Learned estimates of DFT results for known or invented materials

According to ML-r2SCAN+rVV10, amorphous Ta12In4Sb21Se63 (remark: a learned potential made the glass) has a ΔE_form of -0.45 eV/atom.

According to ML-r2SCAN+rVV10, amorphous (SiO2)0.953(Nb2O5)0.047 (remark: a learned potential made the glass) has a ΔE_form of -2.96 eV/atom.

According to ML-r2SCAN+rVV10, amorphous (SnO2)0.599(ZnO)0.332(Ga2O3)0.07 (remark: a learned potential made the glass) has a ΔE_form of -1.74 eV/atom.

At the ML-r2SCAN+rVV10 level, non-crystalline SiO$_{2}$-Y$_{2}$O$_{3}$-ZrO$_{2}$ (molar ratio 85.7:5.8:8.5) (remark: a learned potential made the glass) shows a ΔE_form of -3.10 eV/atom.